These calculated values have been blurred a little, so none is exact.

With the approximate r²SCAN functional, the metastable transition level above valence band (0/-1) for the point defect Hᵢ in HfO₂ (Pca2₁) works out to 1.9 eV.
For the C_{O}–Be_{Ga} center in beta-Ga₂O₃ (C2/m) (remark: Be_Ga–C_O(+5) has rearranged away from the named sites; Be_Ga–C_O(+5) may not be converged), the metastable transition level above valence band (+5/+4) at the approximate r²SCAN level of theory is 1.76 eV.
For a system consisting of antimony substituted for arsenic at the interface of Al₀.₅Ga₀.₅As grown on GaAs(001) (areal density 1.56 × 10¹⁴ cm⁻²), the approximate r²SCAN segregation energy (from the interior of Al0.5Ga0.5As) is -0.1 eV.
For the Σ5(310) symmetric tilt grain boundary in Mo with S on the large-volume substitutional site, the approximate r²SCAN segregation energy per defect is -2.66 eV.
Turning to the point defect Y_{Al} in sapphire (Al₂O₃) (remark: at or just beyond a band edge in HSE06), the approximate PBE0 transition level above valence band (0/-1) amounts to 8.92 eV.
Here the electron barrier from the first layer into the second for Zn0.0625Cd0.5625Mg0.375Te/Zn0.3125Cd0.6875Te on CdTe(001) is given by approximate HSE06+SOC as -0.22 eV.
